Estimates, from a fitted model

# ML-estimated compression modulus [GPa]; ML-estimated melting temperature [K]
diiodine trioxide: 29.0 614
barium monofluoride: 44.3 1379
LaCrAs3: 96 1501
NbLi: 63 1158
Pd0.9Cr0.1 [Im-3m]: 184 1606
Al0.34Co2.66O4 [Fd-3m]: 231 1863
ruthenium trioxide: 87 1042
HoCr(SiIr)2: 192 2009
BaCAg2: 51 1230
Ba2Re3Si4 [P41212]: 95 1812
Ag2CuF4: 58 802
TbFe4Pd12 [Im-3]: 174 1515
CdIn4SeO10: 138 1569
NbAl2: 141 1995
TbGe2Pd2: 121 1656
Pb0.3Sr0.7S: 51 1675
TbGa4Cu2Te8: 40.8 1096
CdFe2Se3: 42.6 1255
CeVN4: 165 1767
Al2.01SiO4.43F1.55H0.45: 152 1544
K2Mg(PtO3)2: 77 1450
NdPd4Sb12: 82 1054
CuCrTe2: 52 1161
RbTmF4: 47.7 1268